crystal & space group & functional & luminous transmittance of a 10 nm thick film [%] \\
\hline
Mg5LaCa4 & P4/mmm & ML-r2SCAN meta-GGA & 39 \\
La8PdIn2 & No. 12 & ML-r2SCAN meta-GGA & 22 \\
Ba2Ga2BiAs & No. 187 & ML-r²SCAN+rVV10 & 30 \\
Sr2Cu3Si & No. 25 & ML-r2SCAN meta-GGA & 38 \\
La2MnGa & P4/mmm & ML-r2SCAN meta-GGA & 23 \\
Y2ZrCuO & No. 123 & ML-r2SCAN meta-GGA & 27 \\
Ca2YGe3IrRh & No. 31 & ML-r2SCAN meta-GGA & 31 \\
Ta40Zn9Sn3Pd6 & Cmm2 & ML-r2SCAN meta-GGA & 20 \\
Ba2FeSn6Au5 & No. 5 & ML-r2SCAN meta-GGA & 23 \\
RhIrPt2 & No. 99 & ML-r2SCAN meta-GGA & 12 \\
TaGeN & Pbam & ML-r2SCAN meta-GGA & 25 \\
TbMgRh4 & No. 216 & ML-r2SCAN meta-GGA & 21 \\